Machine-learning estimates

1. La$_{2}$Ir$_{2}$Al$_{3}$ intermetallic [C2/m], Ir–Al exchange defect, charge: 0: ML-DFT (r2SCAN) E$_{f}$ (close antisite pair) 1.94 eV
2. Ca$_{2}$AuGa$_{7}$ intermetallic [P-4m2], Au–Ga exchange defect, charge: 0: ML-DFT (r2SCAN) E$_{f}$ (close antisite pair) -0.01 eV
3. GeSbS [Pnna], Sb–S exchange defect, charge: 0: ML-DFT (r2SCAN) E$_{f}$ (close antisite pair) 1.61 eV
4. Ca$_{6}$IrTe$_{2}$ (calcium iridium telluride) [P-62m], Ir–Ca exchange defect, charge: 0: ML-DFT (r2SCAN) E$_{f}$ (close antisite pair) 3.57 eV
5. Zr$_{5}$Ga$_{2}$C$_{3}$ (zirconium gallium carbide) [R-3m], Ga–Zr exchange defect, charge: 0: ML-DFT (r2SCAN) E$_{f}$ (close antisite pair) 4.68 eV
6. LaCoIrSi$_{2}$ (lanthanum cobalt iridium silicide) [Pmmm], Si–Ir exchange defect, charge: 0: ML-DFT (r2SCAN) E$_{f}$ (close antisite pair) 2.09 eV
7. Zr6Rh7W16 [Fm-3m], W and Rh on each other's sites, charge: 0: ML-DFT (r2SCAN) E$_{f}$ (close antisite pair) 0.22 eV
8. Mg$_{3}$MoN$_{4}$ (magnesium molybdenum nitride) [Pmn2$_{1}$], Mg–Mo exchange defect, charge: 0: ML-DFT (r2SCAN) E$_{f}$ (close antisite pair) 4.39 eV
9. Ti$_{4}$CuGa$_{7}$Al$_{4}$ intermetallic [Immm], Ga–Cu exchange defect, charge: 0: ML-DFT (r2SCAN) E$_{f}$ (close antisite pair) 0.37 eV
10. Sc4In3Ge [C2/m], Sc and In on each other's sites, charge: 0: ML-DFT (r2SCAN) E$_{f}$ (close antisite pair) 1.38 eV
11. La$_{3}$Cr$_{3}$S$_{11}$ (lanthanum chromium sulfide) [Pn-3], Cr–La exchange defect, charge: 0: ML-DFT (r2SCAN) E$_{f}$ (close antisite pair) 2.81 eV
12. WMnSr$_{2}$O$_{6}$ [Fm$\bar{3}$m], Mn and W on each other's sites, charge: 0: ML-r2SCAN+U E$_{f}$ (close antisite pair) 3.06 eV
13. C5H8N4OS [P21/c], C and N on each other's sites, charge: 0: ML-DFT (r2SCAN) E$_{f}$ (close antisite pair) 0.74 eV
14. MgTi$_{2}$CdRh$_{2}$ intermetallic [Cm], Rh–Ti exchange defect, charge: 0: ML-DFT (r2SCAN) E$_{f}$ (close antisite pair) 1.46 eV
15. K$_{3}$Dy$_{2}$ScTe$_{6}$ (potassium dysprosium scandium telluride) [C2/m], Dy–Sc exchange defect, charge: 0: ML-r2SCAN+rVV10 E$_{f}$ (close antisite pair) -0.04 eV
16. Li$_{4}$K$_{2}$SbAs [Pmm2], Sb–K exchange defect, charge: 0: ML-r2SCAN+rVV10 E$_{f}$ (close antisite pair) 3.23 eV